Q: What does ML-r2SCAN give for La$_{5}$Bi$_{3}$ (Pnma, orthorhombic)?
A: The shear modulus is 23.1 GPa.

Q: What does ML-r²SCAN+rVV10 give for LaN$_{18}$ (P-62m, hexagonal)?
A: The shear modulus is 8.5 GPa.

Q: What does ML-r2SCAN give for SrLaCrO$_{4}$F$_{3}$ (Cc, monoclinic)?
A: The shear modulus is 25.4 GPa.

Task: estimate the ML-r²SCAN+rVV10 result for BaAgSeF (P4/nmm, tetragonal).
Answer: shear modulus 26.4 GPa